These calculated values have been blurred a little, so none is exact

According to approximate hybrid DFT (HSE06), a vacancy of Mg next to a vacancy of O in MgO (Fm-3m) has a (-/0) level relative to the valence band maximum of 3.89 eV.
According to approximate hybrid DFT (HSE06), the complex formed by As-site O and As-site Te (O_As–Te_As) in ZB GaAs (remark: the host may rearrange around O_As–Te_As(0)) has a binding energy (neutral defects, > 0 is attractive) of 1.33 eV.
According to approximate hybrid DFT (HSE06), the complex formed by O-site N and a missing Al atom (N_O–V_Al) in alpha-Al2O3 (R-3c, No. 167) (remark: N_O–v_Al can rearrange into a lower defect; v_Al can rearrange into a lower defect) has a binding energy (Fermi energy at mid-gap, > 0 is attractive) of -1.17 eV.
At the approximate hybrid DFT (HSE06) level, the complex formed by Hf-site La and H at an interstitial site (La_Hf–H_i) in monoclinic HfO2 (P2_1/c, No. 14) shows a binding energy (neutral defects, > 0 is attractive) of 5.61 eV.